# Values estimated by a neural network for materials that may not exist (not calculations)

formula & space group & case & method & remark & result \\
\hline
a-N-B-Si-O (32 at.% B, 10 at.% Si and 9 at.% O, balance N, 2.915 g/cm3) & - & - & ML-r2SCAN+rVV10 & a learned potential made the glass & Young's modulus of elasticity 288 GPa \\
LaGe/ZnSe(001) interface & - & - & ML-r²SCAN & - & interfacial energy γ -1.33 J/m^2 \\
Tl(0001) bonded to La-terminated X1 oxyorthosilicate-type La$_{2}$SiO$_{5}$(010) & - & - & ML-r2SCAN+rVV10 with HSE06 band edges & - & φ$_{Bn}$ 2.23 eV \\
potassium gadolinium oxide (KGdO$_{2}$) & R-3m & neutral O vacancy, O-rich conditions & ML-r²SCAN & - & energy of formation 7.07 eV \\
NbRh/AlN(0001) interface & - & - & ML-r2SCAN with HSE06 band edges & this method failed a lab check & φ$_{Bn}$ 2.87 eV \\
Ta9N56 & C2/m & - & ML-PBEsol & - & ΔH$_{f}$ -0.04 eV per atom \\
bilayer MnBi2Te4 & - & - & ML-r2SCAN+rVV10 & this method failed a lab check & work of separation 0.301 J/m^2 \\
intermetallic Na$_{8}$AuIn$_{11}$ & R-3c & - & ML-r²SCAN & - & ΔH$_{f}$ -0.22 eV per atom \\
In12GeBi3 & P4/mmm & - & ML-r2SCAN+rVV10 & - & ΔH$_{f}$ 0.08 eV per atom \\
Pt(100)/single-layer GeS junction & - & - & ML-r2SCAN+rVV10 with HSE06 band edges & this method failed a lab check & φ$_{Bn}$ 0.97 eV \\
La$_{2}$N$_{4}$Si & R-3m & - & ML-HSE06 & - & estimated electronic band gap 1.06 eV \\
O$_{2}$P$_{2}$Se$_{8}$SnZr$_{2}$ & P-3 & - & ML-r2SCAN+U & - & hole effective mass m$_{h}$* 1.63 m_0 \\
intermetallic Sc$_{4}$Pd$_{5}$Ag & P4/mmm & - & ML-r²SCAN & - & B$_{0}$ 123 GPa \\
B$_{2}$Co$_{30}$N$_{15}$Ni$_{2}$P$_{15}$ & Cm & - & ML-r²SCAN & - & ω$_{p}$ 1.86 eV \\
Ti in Ni at 650 K & - & - & ML-r²SCAN & - & Gibbs free energy of grain boundary segregation -0.39 eV \\
intermetallic ZnSnMo$_{6}$ & Pm-3n & - & ML-r2SCAN, quasi-harmonic to first order & - & average linear CTE at 300 K (r2SCAN) 6.5 ppm/°C \\
a-Si-Al-Ti-O (cation ratio Si:Al:Ti = 80:13:7) & - & - & ML-r²SCAN & a learned potential made the glass & per-atom formation energy -2.95 eV per atom \\
barium palladium phosphide (Ba$_{6}$PdP) & C2/m & (31-2) facet & ML-RPBE & - & CH$_{3}$ adsorption energy using the revised PBE functional of Hammer, Hansen and Nørskov 0.45 eV \\
La$_{4}$N$_{2}$Se$_{3}$ & C2/c & Cl substituting for Se & ML-HSE06 & further charges may be stable & (0/+) thermodynamic transition level above the valence band edge 2.41 eV \\
BLaO$_{3}$ & R-3c & - & ML-r2SCAN, quasi-harmonic to first order & - & average linear CTE at 300 K (r2SCAN) 6.0 ppm/°C \\
CsBr(110)/Ba$_{3}$MgNb$_{2}$O$_{9}$(01-11) & - & - & ML-r2SCAN+rVV10 & this method failed a lab check & work of separation 0.64 J/m^2 \\
rubidium chromium iodide (Rb$_{5}$CrI$_{8}$) & Cmmm & - & ML-HSE06 & - & estimated electronic band gap 2.34 eV \\
copper gallium aluminum selenide (Cu$_{3}$GaAl$_{2}$Se$_{6}$) & C2 & F substituting for Se, at the allowed chemical potentials that minimize its formation energy & ML-r2SCAN with HSE06 band edges & further charges may be stable & formation energy with the Fermi level at midgap 2.15 eV \\
InP–Al$_{x}$Ga$_{1-x}$P (x = 0.75) heterointerface on a (001) In$_{0.25}$Ga$_{0.75}$As substrate & - & - & ML-HSE06 + SOC & this method failed a lab check & conduction-band edge of Al$_{0.75}$Ga$_{0.25}$P above that of InP 0.00 eV \\